Learned estimates of DFT results for possibly hypothetical materials.

crystal & functional & n-SBH [eV] \\
\hline
CuAu(101) on ThO2(111) (fluorite structure) & ML-r2SCAN+rVV10 with HSE06 band edges & 2.9 \\
Ga(010) on K-ended KMgF3(001) (cubic perovskite structure) & ML-r2SCAN+rVV10 with HSE06 band edges & 5.6 \\
SrO (001)–RuAl (110) interface & ML-r2SCAN+rVV10 with HSE06 band edges & 2.1 \\
Au(111) on WO3(001) (monoclinic tungsten trioxide structure) & ML-r2SCAN+rVV10 with HSE06 band edges & 0.4 \\
Ag(001) on Ga2O3(0001) (corundum structure) & ML-r2SCAN+rVV10 with HSE06 band edges & 1.7 \\
CdF$_{2}$ (111)–Rh (001) interface & ML-r2SCAN+rVV10 with HSE06 band edges & 0.8 \\
Pb(111) on YAlO3(100) (orthorhombic perovskite structure) & ML-r2SCAN+rVV10 with HSE06 band edges & 3.1 \\
Sb(0001) on La-ended La2SiO5(010) (X1 oxyorthosilicate structure) & ML-r2SCAN+rVV10 with HSE06 band edges & 3.1 \\
β-gallia-structured Al$_{2}$O$_{3}$ (100)–Sb (0001) interface & ML-r2SCAN+rVV10 with HSE06 band edges & 3.1 \\
Pt3Sn(111) on KTaO3(110) (cubic perovskite structure) & ML-r2SCAN+rVV10 with HSE06 band edges & 0.0 \\
NiAl(110) on La2O3(0001) (A-type sesquioxide structure) & ML-r2SCAN+rVV10 with HSE06 band edges & 2.0 \\
AlPO$_{4}$ (10$\bar{1}$2)–Rh (111) interface & ML-r2SCAN+rVV10 with HSE06 band edges & 3.2 \\
Pb-terminated PbTiO$_{3}$ (100)–In (101) interface & ML-r2SCAN+rVV10 with HSE06 band edges & 1.1 \\
Pt(001) on Ti-ended CaTiO3(010) (orthorhombic perovskite structure) & ML-r2SCAN+rVV10 with HSE06 band edges & 1.1 \\
Cd(0001) on YVO4(110) (zircon structure) & ML-r2SCAN+rVV10 with HSE06 band edges & 0.3 \\
NaTaO$_{3}$ (010)–Pb (111) interface & ML-r2SCAN+rVV10 with HSE06 band edges & 0.5 \\
BaWO$_{4}$ (101)–Au (001) interface & ML-r2SCAN+rVV10 with HSE06 band edges & 3.6 \\
GaPO$_{4}$ (01$\bar{1}$2)–Cu (001) interface & ML-r2SCAN+rVV10 with HSE06 band edges & 2.4 \\
SnO2-terminated BaSnO$_{3}$ (001)–Pb (001) interface & ML-r2SCAN+rVV10 with HSE06 band edges & -0.2 \\
V$_{2}$O$_{5}$ (001)–Au (001) interface & ML-r2SCAN+rVV10 with HSE06 band edges & 0.6 \\
La(111) on Al2O3(11−20) (corundum structure) & ML-r2SCAN+rVV10 with HSE06 band edges & 2.6 \\
NaF (110)–CuAu (101) interface & ML-r2SCAN+rVV10 with HSE06 band edges & 3.9 \\
Sc$_{2}$Si$_{2}$O$_{7}$ (111)–Sn (100) interface & ML-r2SCAN+rVV10 with HSE06 band edges & 2.2 \\
Ag(001) on La2SiO5(−101) (X1 oxyorthosilicate structure) & ML-r2SCAN+rVV10 with HSE06 band edges & 2.8 \\
CuAlO$_{2}$ (01$\bar{1}$2)–Cu$_{3}$Au (111) interface & ML-r2SCAN+rVV10 with HSE06 band edges & 1.8 \\
Sb(0001) on MgSiN2(010) (β-NaFeO2 structure) & ML-r2SCAN+rVV10 with HSE06 band edges & 3.2 \\
Li-terminated LiAlO$_{2}$ (101)–CoAl (110) interface & ML-r2SCAN+rVV10 with HSE06 band edges & 2.6 \\
Na$_{2}$O (110)–Re (0001) interface & ML-r2SCAN+rVV10 with HSE06 band edges & 0.4 \\
MgWO$_{4}$ (010)–Ir (001) interface & ML-r2SCAN+rVV10 with HSE06 band edges & 1.1 \\
ZrO2-terminated BaZrO$_{3}$ (001)–Fe (110) interface & ML-r2SCAN+rVV10 with HSE06 band edges & 1.3 \\
Ti-terminated CaTiO$_{3}$ (010)–TiN (001) interface & ML-r2SCAN+rVV10 with HSE06 band edges & 0.2 \\
Na$_{2}$O (111)–In (101) interface & ML-r2SCAN+rVV10 with HSE06 band edges & 1.5 \\